These calculated values have been blurred a little, so none is exact.

[approximate r2SCAN] The lowest obtained energy ΔE_min at 4.77 Å defect spacing and charge 0, measured from the closest-pair configuration for O on S's site next to O on S's site in 2H-MoS2 (P63/mmc) is about 0.46 eV.
The lowest obtained energy ΔE_min at 4.52 Å defect spacing and charge -2, measured from the closest-pair configuration obtained with approximate r2SCAN for a zinc-vacancy complex in silicon-I is 1.58 eV.
Within the approximate r2SCAN approximation, the lowest obtained energy ΔE_min at 4.36 Å defect spacing and charge -1, measured from the closest-pair configuration for a substitutional aluminum impurity at the silicon site paired with a carbon-on-silicon antisite defect in β-silicon carbide takes the value about 0.1 eV.
Evaluating the lowest obtained energy ΔE_min at 3.38 Å defect spacing and charge +2, measured from the closest-pair configuration for a substitutional oxygen impurity at the nitrogen site paired with a substitutional phosphorus impurity at the silicon site in β-silicon nitride with approximate r2SCAN gives -0.61 eV.
For the lowest obtained energy ΔE_min at 4.56 Å defect spacing and charge +1, measured from the closest-pair configuration for N on O's site next to a vacancy of O in hexagonal La2O3 (P-3m1) (remark: a level of N_O–v_O may be missing), the approximate r2SCAN value is 0.23 eV.
Approximate r2SCAN | a substitutional beryllium impurity at the boron site paired with a nitrogen vacancy in BN (boron nitride) (F-43m) | lowest obtained energy ΔE_min at 2.99 Å defect spacing and charge +2, measured from the closest-pair configuration | 0.6 eV
For a substitutional strontium impurity at the lanthanum site paired with a substitutional yttrium impurity at the lanthanum site in A-lanthanum oxide, the lowest obtained energy ΔE_min at 5.51 Å defect spacing and charge -1, measured from the closest-pair configuration at the approximate r2SCAN level of theory is about -0.11 eV.
Within the approximate r2SCAN approximation, the lowest obtained energy ΔE_min at 3.43 Å defect spacing and charge +1, measured from the closest-pair configuration for a substitutional chlorine impurity at the oxygen site paired with a substitutional gallium impurity at the aluminum site in sapphire (alumina) takes the value about 0.11 eV.
Within the approximate r2SCAN approximation, the lowest obtained energy ΔE_min at 3.56 Å defect spacing and charge +2, measured from the closest-pair configuration for sulfur at a substitutional site paired with tin at a substitutional site in diamond (carbon) takes the value about -1.10 eV.
For Al on Ge's site next to As on Ge's site in diamond-cubic Ge (Fd-3m), the lowest obtained energy ΔE_min at 4.01 Å defect spacing and charge 0, measured from the closest-pair configuration at the approximate r2SCAN level of theory is about 0.36 eV.
If approximate r2SCAN is used for a substitutional fluorine impurity at the carbon site paired with a substitutional scandium impurity at the silicon site in 4H-silicon carbide (P6_3mc), the resulting lowest obtained energy ΔE_min at 3.61 Å defect spacing and charge +2, measured from the closest-pair configuration is about 1.53 eV.
The lowest obtained energy ΔE_min at 4.92 Å defect spacing and charge -2, measured from the closest-pair configuration for a substitutional carbon impurity at the oxygen site paired with a substitutional titanium impurity at the hafnium site in monoclinic hafnium oxide, according to approximate r2SCAN, is 0.63 eV.
What does approximate r2SCAN give for the lowest obtained energy ΔE_min at 4.54 Å defect spacing and charge 0, measured from the closest-pair configuration of Cd on Ga's site next to S on N's site in wurtzite GaN (P63mc)? about 0.3 eV.
In approximate r2SCAN, the lowest obtained energy ΔE_min at 4.21 Å defect spacing and charge +2, measured from the closest-pair configuration associated with a substitutional aluminum impurity at the magnesium site paired with a substitutional scandium impurity at the magnesium site in rock-salt magnesium oxide is -0.04 eV.
With the approximate r2SCAN functional, the lowest obtained energy ΔE_min at 4.01 Å defect spacing and charge -2, measured from the closest-pair configuration for gallium at a substitutional site paired with gallium at a substitutional site in germanium-I works out to about -0.29 eV.
We report the approximate r2SCAN lowest obtained energy ΔE_min at 4.52 Å defect spacing and charge +2, measured from the closest-pair configuration for Ti on Hf's site next to a vacancy of O in monoclinic HfO2 (P21/c) as about 0.35 eV.
In approximate r2SCAN, the lowest obtained energy ΔE_min at 3.56 Å defect spacing and charge -1, measured from the closest-pair configuration associated with magnesium at a substitutional site paired with nitrogen at a substitutional site in cubic diamond (carbon) is about 3.3 eV.
